These notes report only estimates from a machine-learned model of what the named methods would give, not calculations or measurements. Some random noise has been added.

Using ML-HSE, we find that the binding energy (positive if they attract) (between neutral defects) for the phosphorus-vacancy pair (P$_{Be}$–V$_{O}$) in wurtzite beryllium monoxide (No. 186) is 2.25 eV.
Note on an interstitial nickel atom adjacent to germanium on a lattice site in Si-I: pairing energy for neutral defects (positive if bound) with ML-HSE is 0.3 eV.
The work of separation after relaxation that ML-r²SCAN assigns to the Ni(001)/Nb₂O₅(110) boundary decorated with fluorine at a coverage of 0.83 ML (remark: not checked against measurements) is 0.3 J m⁻².
ML-HSE puts the binding energy E_b for neutral pair from neutral constituents (> 0 is attractive) for As_O–Li_i in rutile O2Sn at 1.11 eV.
